{"compound": "Cr1 Cu1 In1 O3", "space_group": "R3m, #160", "method": "ML-r²SCAN+U", "formation energy [eV per atom]": -1.68}
{"compound": "Be3 Si1 W2", "space_group": "R-3m, #166", "method": "ML-r2SCAN", "formation energy [eV per atom]": -0.23}